Approximate values: calculated results with some random noise added.

With the approximate HSE06 hybrid DFT functional, the binding energy (neutral defects, positive = bound) for magnesium on the hafnium site complexed with tungsten on the hafnium site (Mg_Hf–W_Hf) in HfZrO₄ (Pc, chemically ordered alloy) (remark: the host may rearrange around Mg_Hf(0)) works out to 4.84 eV.
System: Bi in place of Ge or Si at the interface of Ge on Si0.25Ge0.75(001) (1.59×10¹⁴ per cm²) (remark: the alloy is an ordered stand-in); functional: approximate HSE06 hybrid DFT; dopant energy in bulk Ge relative to bulk Si₀.₂₅Ge₀.₇₅: 0.1 eV.
System: Al on Zn's site next to Li on Zn's site in InGaZnO4 (P2/m, an ordered alloy); functional: approximate HSE06 hybrid DFT; (+1/0) charge transition level below the CBM: 2.6 eV.
Method: approximate HSE06 hybrid DFT; property: interfacial segregation energy (Ge bulk reference); structure: P in place of Ge or Si at the interface of Ge on Si(110) (1.59×10¹⁴ per cm²); value: -0.01 eV.
Turning to C for Ge in the film (site 1, with 3 Ti and 3 Ge as neighbours) at a contact of amorphous Ti0.50(Si,Ge)0.50 on Si0.5Ge0.5, sample 2, the approximate HSE06 + spin-orbit coupling change in electron Schottky barrier height amounts to about 0.12 eV.
The table lists the approximate r2SCAN meta-GGA peak energy of the highest guest-atom jump for gallium-vacancy-assisted migration of gallium-site silicon in GaN (doubly negative) as about 3.08 eV.
Using approximate HSE06 hybrid DFT, we find that the binding energy (C_O⁻² + V_O⁺² ⇌ (C_O–V_O)⁰, positive = bound) for carbon on the oxygen site complexed with an oxygen-site vacancy (C_O–V_O) in m-ZrO₂ is about 1.5 eV.
